These calculated values have been blurred a little, so none is exact.

Approximate hybrid DFT (HSE06) puts the segregation energy E_seg from the Al0.25Ga0.75As interior for an interstitial hydrogen atom at the interface of Al0.25Ga0.75As grown on (001)-oriented GaAs (sheet concentration of 1.56×10¹⁴ atoms/cm²) at -0.04 eV.
The approximate hybrid DFT (HSE06) number for the 3D migration barrier of germanium diffusing interstitially in zinc monoselenide (ZnSe) (q = +2) is about 0.91 eV.
The metastable (+/0) donor level below the conduction band obtained with approximate hybrid DFT (HSE06) for S_{N}-H_{i} in c-boron nitride is 3.60 eV.
The approximate DFT (r2SCAN) functional places the Q_d for the gallium–vacancy pair moving on the titanium sublattice in hcp titanium (P63/mmc, no. 194) at 3.3 eV.
For a Σ9(221) grain boundary in Cu with C in hole 1 and C in hole 3 and O for its roomy atom and S for its tight atom, we find the approximate DFT (r2SCAN) grain boundary segregation energy per defect to be -0.94 eV.
Checked the approximate hybrid DFT (HSE06) binding energy of the complex (positive = bound) for B_{C}′ + Si_{C}^{×} ⇌ (B_{C}-Si_{C})′ for B_{C}-Si_{C} in diamond (carbon) and got about -1.2 eV.
The binding energy of the complex (positive = bound) for N_{O}^{•} + H_{i}^{•} ⇌ (N_{O}-H_{i})^{••} obtained with approximate DFT (r2SCAN) for N on O's site next to interstitial H in alpha-quartz GeO2 (P3121) is -0.87 eV.
Approximate r2SCAN with hybrid band edges puts the valence band offset (VBO, barrier for holes from Si into Si0.7Hf0.3O1.22N0.52) for amorphous Si0.7Hf0.3O1.22N0.52 on Si (remark: a learned potential made the glass; this method failed its lab check) at about 3.2 eV.
What does approximate r2SCAN+rVV10 with HSE06 band edges give for the conduction band offset (P relative to MgGeN2) of P(010)/MgGeN2(010)? -1.2 eV.
The entry for Nb migration by the vacancy mechanism in Rh (Fm-3m, fcc, on Rh's site, paired with a vacancy of Rh) records the approximate DFT (r2SCAN) vacancy formation energy (VFE) as about 1.80 eV.
For an interstitial chlorine atom at the interface of AlAs grown on (001)-oriented GaAs (sheet concentration of 1.56×10¹⁴ atoms/cm²), approximate DFT (r2SCAN) gives the segregation energy E_seg from the AlAs interior as about -0.12 eV.
